ML-r2SCAN+rVV10 gives non-crystalline Te87W13 (remark: a learned potential made the glass) a Young's modulus of 21.2 GPa. ML-r2SCAN+rVV10 predicts that non-crystalline Ge0.46Hf0.29Mg0.25O1.75 (remark: a learned potential made the glass) has a Young's modulus of 103 GPa. ML-r2SCAN+rVV10 predicts that amorphous Ge77C23 oxide (remark: a learned potential made the glass) has a Young's modulus of 41.2 GPa. ML-r2SCAN+rVV10 gives non-crystalline Sc0.51Zn0.49O1.255 (remark: a learned potential made the glass) a Young's modulus of 113 GPa. ML-r2SCAN+rVV10 predicts that a-SiLaBMgO<sub>x</sub> (Si:La:B:Mg = 86:10:2:2) (remark: a learned potential made the glass) has a Young's modulus of 64 GPa. ML-r2SCAN+rVV10 predicts that non-crystalline Sb18Se10Sn5Te67 (remark: a learned potential made the glass) has a Young's modulus of 20.9 GPa. ML-DFT (r2SCAN) gives a-B15Co33Fe52 (remark: a learned potential made the glass; the modulus is about 15% above a fully relaxed glass's) a Young's modulus of 168 GPa. ML-r2SCAN+rVV10 predicts that non-crystalline As40Ge18Te42 (remark: a learned potential made the glass) has a Young's modulus of 22.9 GPa. ML-r2SCAN+rVV10 gives amorphous Te66N34 oxide (remark: a learned potential made the glass) a Young's modulus of 45.6 GPa. ML-r2SCAN+rVV10 predicts that non-crystalline Hf0.9Lu0.06Y0.04O1.95 (remark: a learned potential made the glass) has a Young's modulus of 148 GPa. ML-r2SCAN+rVV10 gives non-crystalline Zn0.68Sn0.17Ga0.15O1.245 (remark: a learned potential made the glass) a Young's modulus of 104 GPa. ML-r2SCAN+rVV10 predicts that amorphous Hf71Li24Bi5 oxide (remark: a learned potential made the glass) has a Young's modulus of 127 GPa. ML-r2SCAN+rVV10 predicts that amorphous Hf79Cu21 oxide (remark: a learned potential made the glass) has a Young's modulus of 139 GPa. ML-r2SCAN+rVV10 predicts that non-crystalline TiOxNy (O:N = 69:31) (remark: a learned potential made the glass) has a Young's modulus of 157 GPa. ML-r2SCAN+rVV10 gives amorphous Si90N10 at 1.997 g/cm³ (remark: a learned potential made the glass) a Young's modulus of 96 GPa. ML-r2SCAN+rVV10 predicts that non-crystalline Si-B (50 at.% B, balance Si, density 2.244 g/cm³) (remark: a learned potential made the glass) has a Young's modulus of 148 GPa. ML-DFT (r2SCAN) gives a-Al54Ba46 (remark: a learned potential made the glass; the modulus is about 15% above a fully relaxed glass's) a Young's modulus of 27.3 GPa. ML-DFT (r2SCAN) predicts that a-Co75Hf10Ta15 (remark: a learned potential made the glass; the modulus is about 15% above a fully relaxed glass's) has a Young's modulus of 157 GPa. ML-r2SCAN+rVV10 gives amorphous Sn54In19Zn17Si10 oxide (remark: a learned potential made the glass) a Young's modulus of 113 GPa. ML-r2SCAN+rVV10 predicts that non-crystalline Hf0.52Mg0.32Zr0.16O1.68 (remark: a learned potential made the glass) has a Young's modulus of 142 GPa. ML-r2SCAN+rVV10 gives non-crystalline SiBOxNy (Si:B = 90:10, O:N = 79:21) (remark: a learned potential made the glass) a Young's modulus of 90 GPa. ML-r2SCAN+rVV10 predicts that non-crystalline C39N20O9Si32 (density 2.375 g/cm³) (remark: a learned potential made the glass) has a Young's modulus of 165 GPa. ML-r2SCAN+rVV10 predicts that non-crystalline Si0.46La0.3B0.24O1.73 (remark: a learned potential made the glass) has a Young's modulus of 64 GPa. ML-r2SCAN+rVV10 gives amorphous Ta32Al26Si25Hf17 oxide (remark: a learned potential made the glass) a Young's modulus of 95 GPa. ML-r2SCAN+rVV10 gives non-crystalline Si–B–H (34 at.% Si, 40 at.% B and 26 at.% H, density 2.081 g/cm³) (remark: a learned potential made the glass) a Young's modulus of 113 GPa. ML-r2SCAN+rVV10 predicts that non-crystalline B0.47Si0.38Ba0.15O1.615 (remark: a learned potential made the glass) has a Young's modulus of 42.6 GPa. ML-r2SCAN+rVV10 predicts that amorphous As32Ge16Ga17Se35 (remark: a learned potential made the glass) has a Young's modulus of 35.4 GPa. ML-r2SCAN+rVV10 gives non-crystalline Ti0.52Zr0.42Hf0.06O2 (remark: a learned potential made the glass) a Young's modulus of 133 GPa. ML-r2SCAN+rVV10 gives non-crystalline Si–B–H (8 at.% Si, 87 at.% B and 5 at.% H, density 2.803 g/cm³) (remark: a learned potential made the glass) a Young's modulus of 419 GPa. ML-r2SCAN+rVV10 predicts that a-Al78C22 (density 2.513 g/cm³) (remark: a learned potential made the glass) has a Young's modulus of 149 GPa. ML-r2SCAN+rVV10 gives non-crystalline TiHfYOxNy (Ti:Hf:Y = 37:36:27, O:N = 63:37) (remark: a learned potential made the glass) a Young's modulus of 141 GPa. ML-r2SCAN+rVV10 gives non-crystalline Si0.77Ti0.16B0.07O1.965 (remark: a learned potential made the glass) a Young's modulus of 59 GPa.